Ta-Zr compound Ta4Zr (space group Pmma) by ML-r2SCAN -> E_f 0.06 eV/atom
a-Ge0.7Sc0.3OxNy (N/(N+O) = 0.09) by an ML model of a learned potential -> density 3.77 g/cm^3
chromium indium carbide Cr2In2C (space group P-3m1) by ML-r2SCAN -> predicted E_gap 0.00 eV
In4CO4 (space group P2/c) by ML-r2SCAN -> high-frequency dielectric constant 6.50
calcium tantalum oxide CaTa2O6 (space group P42/mnm), (001) slab by ML-r2SCAN+U -> ionization potential (IP) 5.96 eV
Pt8SiSe15O40 (space group P1) by ML-HSE06+D3 -> predicted E_gap 2.46 eV
La in an hcp Co matrix (T = 550 K) by ML-r2SCAN -> grain boundary segregation free energy -1.81 eV
MgTe0.6875S0.3125/In0.5625Al0.3125Ga0.125Sb interface, strained to In0.9375Ga0.0625Sb (001) by ML-HSE06 + SOC (remark: this method failed a lab check) -> barrier height for electrons going from MgS0.3125Te0.6875 to In0.5625Al0.3125Ga0.125Sb -0.62 eV
Hf-Pd-In compound HfPdIn2 (space group Cmcm), (010) slab by ML-LDA -> E_vac − EF 4.58 eV
SbWGaO5 (space group Pbam), (100) surface by ML-r2SCAN+U -> ionization potential (IP) 5.38 eV
SnAsSe (space group P-3m1) by ML-r2SCAN+D4 -> bulk modulus 30.3 GPa
amorphous Si70Al22Sc8 oxynitride with 18% N by an ML model of a learned potential -> density 2.59 g/cm^3